Output of a DFT surrogate for possibly hypothetical materials (not calculations).

According to ML-r²SCAN, the ZrRuSi/c-BN(001) metal-semiconductor junction has a γ_int of 3.49 J m⁻².

According to ML-r²SCAN, the NbO/AlP(001) metal-semiconductor junction has a γ_int of -0.69 J m⁻².

At the ML-r²SCAN level, the Ti2AlC/Si(111) metal-semiconductor junction, with Sb segregated at the interface shows a γ_int of 0.00 J m⁻².

At the ML-r²SCAN level, the TaIr/CdS(0001) metal-semiconductor junction shows a γ_int of 0.82 J m⁻².

At the ML-r²SCAN level, the Re/InAlP2(110) metal-semiconductor junction shows a γ_int of 1.27 J m⁻².

According to ML-r²SCAN, NbAu2 on ZnSe(001) has a γ_int of 1.09 J m⁻².

At the ML-r²SCAN level, the YGe/β-Ga2O3(001) metal-semiconductor junction shows a γ_int of -3.55 J m⁻².

According to ML-r²SCAN, the PdZn/Ge(111) metal-semiconductor junction has a γ_int of 0.71 J m⁻².

According to ML-r²SCAN, the PdGe/CdSe(0001) metal-semiconductor junction has a γ_int of 0.79 J m⁻².

According to ML-r²SCAN, the Nb3Ge/GaN(0001) metal-semiconductor junction has a γ_int of 0.78 J m⁻².

At the ML-r²SCAN level, the ErAs/CdSe(0001) metal-semiconductor junction shows a γ_int of -0.58 J m⁻².

At the ML-r²SCAN level, the VB2/InP(110) metal-semiconductor junction shows a γ_int of 1.61 J m⁻².

At the ML-r²SCAN level, the TaMoN/AlGaN2(10-10) metal-semiconductor junction shows a γ_int of 0.12 J m⁻².

According to ML-r²SCAN, the NbCrN/GaN(10-10) metal-semiconductor junction has a γ_int of 0.49 J m⁻².

According to ML-r²SCAN, the Ni2Si/F-terminated diamond(111) metal-semiconductor junction has a γ_int of -3.62 J m⁻².

At the ML-r²SCAN level, AuSn on CdTe(001) shows a γ_int of 0.53 J m⁻².

According to ML-r²SCAN, the TiPdGe/InP(100) metal-semiconductor junction has a γ_int of 0.46 J m⁻².

At the ML-r²SCAN level, the TaC/AlGaN2(0001) metal-semiconductor junction shows a γ_int of -0.17 J m⁻².

According to ML-r²SCAN, the LaSi2/N-terminated diamond(100) metal-semiconductor junction has a γ_int of 1.89 J m⁻².

At the ML-r²SCAN level, the Nb3Sb/BAs(001) metal-semiconductor junction shows a γ_int of 1.00 J m⁻².

According to ML-r²SCAN, the ScPd/N-terminated diamond(111) metal-semiconductor junction has a γ_int of 3.71 J m⁻².

According to ML-r²SCAN, the V2AlC/Ge(100) metal-semiconductor junction has a γ_int of 0.84 J m⁻².

According to ML-r²SCAN, the Sc3RuC4/Si(111) metal-semiconductor junction has a γ_int of 0.26 J m⁻².

At the ML-r²SCAN level, the Fe3Si/6H-SiC(000-1) metal-semiconductor junction shows a γ_int of 2.87 J m⁻².